# Output of a DFT surrogate for possibly hypothetical materials (not calculations)

ML-r2SCAN predicts that RhBO3 [P42/mnm, #136] has a shear modulus of 113 GPa.
ML-r2SCAN with hybrid band edges predicts that amorphous Ta1O1.82N0.45 on GaN (remark: a learned potential made the glass; this method failed a lab check) has an electron barrier of 0.8 eV.
ML-r2SCAN gives PaCo2SbO8 [P-1] a shear modulus of 82 GPa.
ML-r2SCAN with HSE06 band edges predicts that Rh2P on AlGaN2(000-1) (remark: this method failed a lab check) has an electron barrier of 2.3 eV.
an ML model of the study of adsorption in HSE06+D4 (starting from r2SCAN's structures) gives Sr2PtHfO6(111) surface [Fm-3m, #225] an adsorption energy of CO by HSE06+D4 of -1.9 eV.
ML-r2SCAN predicts that Sr2VAu8 [P4/mmm, #123] has an energy of formation of -0.4 eV/atom.
ML-HSE06 gives the (112) surface of K2Mg2SbAs [P4mm] (from the bulk band edges) an ionization energy of 3.7 eV.
ML-HSE06+SOC predicts that Al0.5Ga0.5Sb/In0.625Ga0.375P0.5Sb0.5 on AlSb(001) (remark: this method failed a lab check) has a hole barrier from the first layer into the second of 0.1 eV.